## Ho1 Te6 Tl9 in Pm
ML-r²SCAN+rVV10 results
v_l: 2.2 km/s

## Cu6 Ga1 W1 in Pmm2
ML-r²SCAN results
v_l: 4.9 km/s

## C1 Co2 Ga1 in Fm-3m
ML-r²SCAN results
v_l: 6.5 km/s

## Fe2CoRh5 in Amm2
ML-r²SCAN results
v_l: 5.8 km/s

## AgPt2Se4 in P2/m
ML-r²SCAN+rVV10 results
v_l: 3.6 km/s

## Ag4 Ba2 F3 Mg1 in P-4m2
ML-r²SCAN results
v_l: 3.5 km/s

## Hf1 In7 Mg4 in P-3m1
ML-r²SCAN results
v_l: 3.4 km/s

## Ni8 Sc8 V2 Zn3 in P-6c2
ML-r²SCAN results
v_l: 5.3 km/s

## EuMnGe in Amm2
ML-r²SCAN results
v_l: 3.9 km/s

## Be2 F12 Li1 Na4 Ru1 in I4/mcm
ML-r²SCAN results
v_l: 5.2 km/s

## I9 Na3 Nb2 in P63/mmc
ML-r²SCAN+rVV10 results
v_l: 2.3 km/s

## As1 Ge2 Ni1 O7 Ra2 in Pnma
ML-r²SCAN+U results
v_l: 4.0 km/s

## Ga3 Ni1 Sc2 in Cm
ML-r²SCAN results
v_l: 5.6 km/s

## Ge2 Mn1 Ti1 in Pbam
ML-r²SCAN results
v_l: 5.8 km/s

## As4 P3 S1 Sn8 in R-3m
ML-r²SCAN results
v_l: 4.5 km/s

## Cu1 Fe5 Pt2 in Cmmm
ML-r²SCAN results
v_l: 4.8 km/s

## Ag3 Ba2 Cd1 O6 in P4/mmm
ML-r²SCAN results
v_l: 4.3 km/s

## Al1 F12 Ga1 Mg2 Rb2 in P-1
ML-r²SCAN results
v_l: 5.0 km/s

## La8Ni5F in I-4
ML-r²SCAN results
v_l: 3.0 km/s

## Ba1 La2 Sr1 in P4mm
ML-r²SCAN results
v_l: 2.5 km/s

## Ni4MgGa3 in P321
ML-r²SCAN results
v_l: 5.3 km/s

## Mg2 Pt4 Rh5 Tm1 in R-3m
ML-r²SCAN results
v_l: 4.7 km/s

## Ba1 Ca1 Ga1 Ge1 N1 in P21/m
ML-r²SCAN+rVV10 results
v_l: 4.5 km/s

## Ca2 O1 Te1 in Cmcm
ML-r²SCAN+rVV10 results
v_l: 4.7 km/s

## Al1 Mg4 Rh1 Si2 Sr1 in R-3m
ML-r²SCAN results
v_l: 6.0 km/s

## As1 In2 O8 V1 in Pca21
ML-r²SCAN results
v_l: 5.7 km/s

## Mo4 Ru1 Sc3 in C2/m
ML-r²SCAN results
v_l: 5.6 km/s

## Ni3Ge2Cu2 in C2/m
ML-r²SCAN results
v_l: 5.1 km/s

## La2YPd2 in P4/mbm
ML-r²SCAN results
v_l: 3.4 km/s

## HgMn2(TaO4)2 in P-1
ML-r²SCAN+U results
v_l: 4.4 km/s

## Ca3 Ge1 N6 Zr2 in C2/m
ML-r²SCAN results
v_l: 8.2 km/s

## Al3 Si5 U4 in P-6m2
ML-r²SCAN results
v_l: 4.6 km/s